| Compound | Functional | Remark | Ec − EF at the interface [eV] |
|---|---|---|---|
| Fm-3m VN(100) on P42/mnm GeO2(101) | ML-r2SCAN+rVV10 with HSE06 band edges | this method failed a lab check | 0.42 |
| P4/mmm FePt(001) on I-43d Sc4C3(110) | ML-r2SCAN+rVV10 with HSE06 band edges | this method failed a lab check | 0.78 |
| HfSiS(001)/FeAs₂(101) | ML-r2SCAN+rVV10 with HSE06 band edges | this method failed a lab check | 0.69 |
| K(110)/hexagonal GaN(101̄0) | ML-r2SCAN+rVV10 with HSE06 band edges | this method failed a lab check | 0.86 |
| MoSi₂(101)/trigonal SiO₂(011̄1), lattice match 2 | ML-r2SCAN+rVV10 with HSE06 band edges | this method failed a lab check | 3.38 |
| Ni(100)/InGaAs₂(100) [zincblende (110)] | ML-r2SCAN+rVV10 with HSE06 band edges | this method failed a lab check | -0.09 |
| Fe(110)/PbTe(100) | ML-r2SCAN+rVV10 with HSE06 band edges | this method failed a lab check | -0.29 |
| Ag(110)/Pd₃P₂S₈(0001) | ML-r2SCAN+rVV10 with HSE06 band edges | this method failed a lab check | 0.43 |